Estimated by a model fitted to DFT

HfO2 (Pca21), Si on O's site next to interstitial H / ML-HSE06 / binding energy Eb ((Si(O)–H(i)) (q = +5) from Si(O) (q = +4) + H(i) (q = +1), isolated defects minus complex) -0.02 eV
ceria (CeO2) (Fm-3m), oxygen vacancy paired with an arsenic dopant on an oxygen site (VO–AsO) / ML-estimated HSE06 / binding energy Eb ((As(O)–V(O)) (q = +7) from As(O) (q = +5) + V(O) (q = +2), isolated defects minus complex) -0.59 eV
AlAs, arsenic vacancy paired with a titanium dopant on an aluminum site (VAs–TiAl) / ML-predicted HSE06 (remark: shallow levels aren't counted) / (0/+) CTL above the VBM 0.93 eV
bixbyite In2O3 (Ia-3), interstitial oxygen paired with an indium vacancy (O(i)–V(In)) / surrogate HSE06 / binding energy Eb (Fermi level in the middle of the gap, isolated defects minus complex) 1.73 eV
α-Al2O3, niobium dopant on an aluminum site paired with a calcium dopant on an aluminum site (NbAl–CaAl) / ML-predicted HSE06 / binding energy Eb (Fermi level at the valence band maximum, isolated defects minus complex) -0.38 eV
MgO, fluorine at an interstitial site paired with a silver dopant on a magnesium site (F(i)–Ag(Mg)) / ML-estimated HSE06 / binding energy Eb ((Ag(Mg)–F(i)) (q = +2) from Ag(Mg) (q = +1) + F(i) (q = +1), isolated defects minus complex) -0.04 eV
3C-SiC (F-43m), interstitial Cr next to interstitial H / ML-HSE06 (remark: shallow levels aren't counted) / (2+/3+) CTL above the VBM 0.06 eV
zircon-type HfSiO4 (I41/amd), interstitial platinum (Pt(i)) diffusion, q = +1 / ML-r²SCAN / migration barrier 0.77 eV
wurtzite GaN (P63mc), Nb on Ga's site next to interstitial Ga / estimated HSE06 (remark: shallow levels aren't counted) / (3+/5+) CTL above the VBM 0.75 eV
ZnO, interstitial zinc paired with an oxygen vacancy (Zn(i)–V(O)) / ML-predicted HSE06 / binding energy Eb (neutral defects, isolated defects minus complex) 0.85 eV
Ge, antimony at a substitutional site paired with oxygen at a substitutional site (SbGe–OGe) / ML-HSE06 / binding energy Eb ((O(Ge)–Sb(Ge)) (q = -1) from O(Ge) (q = -2) + Sb(Ge) (q = +1), isolated defects minus complex) 1.35 eV
monoclinic Ga2O3, nickel at an interstitial site paired with a molybdenum dopant on a gallium site (Ni(i)–Mo(Ga)) / ML-predicted HSE06 / binding energy Eb ((Mo(Ga)–Ni(i)) (q = 0) from Mo(Ga) (q = 0) + Ni(i) (q = 0), isolated defects minus complex) 0.36 eV
anatase TiO2 (I41/amd), Y on Ti's site next to Zr on Ti's site / ML-estimated HSE06 / binding energy Eb ((Y(Ti)–Zr(Ti)) (q = -1) from Y(Ti) (q = -1) + Zr(Ti) (q = 0), isolated defects minus complex) -0.09 eV
zinc-blende GaAs (F-43m), Mn on Ga's site next to Si on As's site / ML-HSE06 / binding energy Eb ((Mn(Ga)–Si(As)) (q = -1) from Mn(Ga) (q = 0) + Si(As) (q = -1), isolated defects minus complex) 0.17 eV
zincblende ZnS, nitrogen dopant on a sulfur site paired with an aluminum dopant on a zinc site (NS–AlZn) / estimated HSE06 / binding energy Eb ((Al(Zn)–N(S)) (q = 0) from Al(Zn) (q = +1) + N(S) (q = -1), isolated defects minus complex) 1.01 eV
diamond-cubic C (Fd-3m), interstitial cobalt (Co(i)) diffusion, q = +3 / ML-predicted r²SCAN / migration barrier 1.82 eV